Rough figures, taken from calculations and perturbed at random

## cubic Y2O3, substitutional Ge on the Y site paired with a single Ca atom replacing Y at nearest-neighbour distance
approximate HSE06 results
remark: some electrons of Ca_Y–Ge_Y(-3) may be the host's own; some electrons of Ge_Y(-2) may be the host's own
binding energy of the complex formed via Ca_Y(-1) + Ge_Y(-2) → Ca_Y–Ge_Y(-3): -0.52 eV

## hafnon, HfSiO4, B_Si-La_Hf complex
approximate HSE06 results
transition level above valence band (0/-1): 1.5 eV

## monoclinic ZrO2 in P21/c, Ga on Zr's site next to Si on Zr's site
approximate HSE06 results
binding energy in the neutral charge state: 0.92 eV

## 3C-SiC in F-43m, O_C-V_C pair
approximate HSE06 results
binding energy (Fermi level at the valence band's top): -1.94 eV

## HfO2 in Pca21, substitutional Y on the Hf site and Sc occupying one Hf site on neighbouring sites
approximate HSE06 results
binding energy of the -2 complex: -0.1 eV

## α-Al2O3, N_O-Cu_i complex
approximate HSE06 results
remark: N_O–Cu_i(+5) may not be converged
transition level below conduction band (+5/+3): 7.92 eV

## TiO2 in I41/amd, Mo interstitial with charge +6, anatase
approximate r2SCAN results
migration barrier (in all three dimensions): 2.51 eV

## diamond, O on the C site beside a Mg atom occupying a C site
approximate HSE06 results
energy of the +1/0 transition below the conduction band bottom: 4.59 eV

## β-Ga2O3, 1NN complex of substitutional Mg on the Ga site with Ca substituting for Ga
approximate HSE06 results
binding energy with the Fermi level at mid-gap: -0.14 eV

## B1 MgO, Ga_Mg substitution beside a B atom occupying a Mg site
approximate HSE06 results
binding energy evaluated at mid-gap: -0.19 eV

## ZB InP, N_P-S_P complex
approximate HSE06 results
complex binding energy with E_F at the conduction band's bottom: -0.15 eV

## wurtzite GaN, Ca_Ga-Ga_i complex
approximate HSE06 results
binding energy (positive if they attract) (Fermi level at the conduction band's bottom): 0.96 eV

## A-type La2O3, Hf on La's site next to Sr on La's site
approximate HSE06 results
binding energy (positive if they attract) (Hf_La(+1) + Sr_La(-1) → Hf_La–Sr_La(0)): 0.36 eV

## bixbyite In2O3 in Ia-3, C_O-Zn_In complex
approximate HSE06 results
remark: the host may rearrange around C_O(+4)
binding energy of the pair in charge state +3: 2.21 eV

## ZnS, Ti(i)^+2, zinc-blende, unpaired electrons: 2
approximate r2SCAN results
hopping barrier for long-range diffusion (in all three dimensions): 1.07 eV

## cubic BN, Si on the B site beside Mg in place of one B atom
approximate HSE06 results
remark: at or just beyond a band edge in HSE06
0/-2 charge-state transition energy above the VBM: 5.88 eV